Machine-learning estimates, not calculations

ML-estimated r2SCAN+rVV10 run on VB(010)/Nb6C5(11-1) stack finished: work of separation = 4.62 J/m²
ML-estimated r2SCAN+rVV10 run on TiSb2(112)/Ti3SiC2(0001) stack finished: work of separation = 3.58 J/m²
ML-estimated r2SCAN+rVV10 run on CoGa(110)/NbAs2(20-1) stack finished: work of separation = 2.34 J/m²
ML-estimated r2SCAN+rVV10 run on Fm-3m PrN(100) on P42/nmc HfO2(100) finished: work of separation = 1.3 J/m²
ML-estimated r2SCAN+rVV10 run on P4/nmm PaAs2(001) on C2/m Ni3Sn4(20-1) finished: work of separation = 1.52 J/m²
ML-estimated r2SCAN+rVV10 run on Pmmn Cu3Sn(100) on Fm-3m LaMg3(111) finished: work of separation = 2.27 J/m²
ML-estimated r2SCAN+rVV10 run on Bi2Ir2O7(100)/NdTe(100) stack finished: work of separation = 2.52 J/m²
ML-estimated r2SCAN+rVV10 run on NdZn(100)/ThN(111) stack finished: work of separation = 2.45 J/m²
ML-estimated r2SCAN+rVV10 run on Sn(100) in contact with fluorite-type ThO2(111) (remark: this method failed a lab check: a work of adhesion's change between two substrates) finished: work of separation = 0.47 J/m²
ML-estimated r2SCAN+rVV10 run on YF3(101)/RbErO2(10-14) stack finished: work of separation = 0.87 J/m²
ML-estimated r2SCAN+rVV10 run on Ti3AlN(111)/V(100) stack finished: work of separation = 4.2 J/m²
ML-estimated r2SCAN+rVV10 run on Li(100)/cubic ZrO2(110) stack (remark: this method failed a lab check: work of separation) finished: work of separation = 1.53 J/m²